Approximate values from a learned model for materials that may not exist:

Calculations on two-layer CdVS3 with ML-r2SCAN+rVV10 (remark: this method failed a lab check) yield a work of separation of 0.395 J/m². With ML-r2SCAN+rVV10, we obtain for two-layer Ti2PTe2 (remark: this method failed a lab check) a work of separation of 0.371 J/m². Calculations on two-layer Pb5S2I6 with ML-r2SCAN+rVV10 (remark: this method failed a lab check) yield a work of separation of 0.220 J/m². Calculations on bilayer CrTe2 with ML-r2SCAN+rVV10 (remark: this method failed a lab check) yield a work of separation of 0.509 J/m². Calculations on bilayer VAgP2Se6 with ML-r2SCAN+rVV10 (remark: this method failed a lab check) yield a work of separation of 0.263 J/m². Calculations on two-layer RhSe with ML-r2SCAN+rVV10 (remark: this method failed a lab check) yield a work of separation of 0.541 J/m². Calculations on bilayer VCl3 with ML-r2SCAN+rVV10 (remark: this method failed a lab check) yield a work of separation of 0.199 J/m². Calculations on two-layer Hf2AgSe4 with ML-r2SCAN+rVV10 (remark: this method failed a lab check) yield a work of separation of 0.345 J/m². Calculations on bilayer HfSe3 with ML-r2SCAN+rVV10 (remark: this method failed a lab check) yield a work of separation of 0.339 J/m². With ML-r2SCAN+rVV10, we obtain for two-layer BiIO4 (remark: this method failed a lab check) a work of separation of 0.642 J/m². Calculations on two-layer Nb3RhSe8 with ML-r2SCAN+rVV10 (remark: this method failed a lab check) yield a work of separation of 0.356 J/m². Calculations on two-layer ZrTi3 with ML-r2SCAN+rVV10 (remark: this method failed a lab check) yield a work of separation of 0.371 J/m². With ML-r2SCAN+rVV10, we obtain for bilayer MnSe2 (remark: this method failed a lab check) a work of separation of 0.316 J/m². Calculations on two-layer Pd3Pb2Te2 with ML-r2SCAN+rVV10 (remark: this method failed a lab check) yield a work of separation of 0.572 J/m². With ML-r2SCAN+rVV10, we obtain for two-layer InSe (remark: this method failed a lab check) a work of separation of 0.240 J/m². With ML-r2SCAN+rVV10, we obtain for two-layer Nb3SBr7 (remark: this method failed a lab check) a work of separation of 0.248 J/m². With ML-r2SCAN+rVV10, we obtain for two-layer Nb2PdSe6 (remark: this method failed a lab check) a work of separation of 0.355 J/m². With ML-r2SCAN+rVV10, we obtain for two-layer Ca2CuO2Br2 (remark: this method failed a lab check) a work of separation of 0.274 J/m². Calculations on bilayer ZrPS3 with ML-r2SCAN+rVV10 (remark: this method failed a lab check) yield a work of separation of 0.258 J/m². Calculations on two-layer RbF(H2O)2 with ML-r2SCAN+rVV10 (remark: this method failed a lab check) yield a work of separation of 0.551 J/m². With ML-r2SCAN+rVV10, we obtain for two-layer SnBr2 (remark: this method failed a lab check) a work of separation of 0.208 J/m². Calculations on two-layer Hf2PTe2 with ML-r2SCAN+rVV10 (remark: this method failed a lab check) yield a work of separation of 0.355 J/m². Calculations on bilayer Ta4Co2PdSe12 with ML-r2SCAN+rVV10 (remark: this method failed a lab check) yield a work of separation of 0.340 J/m². Calculations on bilayer SrLa2O4 with ML-r2SCAN+rVV10 (remark: this method failed a lab check) yield a work of separation of 0.402 J/m². Calculations on bilayer V2PdSe6 with ML-r2SCAN+rVV10 (remark: this method failed a lab check) yield a work of separation of 0.378 J/m². Calculations on two-layer VNi2Se3 with ML-r2SCAN+rVV10 (remark: this method failed a lab check) yield a work of separation of 0.355 J/m². Calculations on two-layer FeGa2S4 with ML-r2SCAN+rVV10 (remark: this method failed a lab check) yield a work of separation of 0.263 J/m². Calculations on bilayer ZrTiTe4 with ML-r2SCAN+rVV10 (remark: this method failed a lab check) yield a work of separation of 0.343 J/m². Calculations on two-layer Li2TeO3 with ML-r2SCAN+rVV10 (remark: this method failed a lab check) yield a work of separation of 0.274 J/m². With ML-r2SCAN+rVV10, we obtain for two-layer SnIn2Se4 (remark: this method failed a lab check) a work of separation of 0.337 J/m². With ML-r2SCAN+rVV10, we obtain for two-layer WCu2Se4 (remark: this method failed a lab check) a work of separation of 0.311 J/m². Calculations on two-layer Pd2CsSe3 with ML-r2SCAN+rVV10 (remark: this method failed a lab check) yield a work of separation of 0.365 J/m².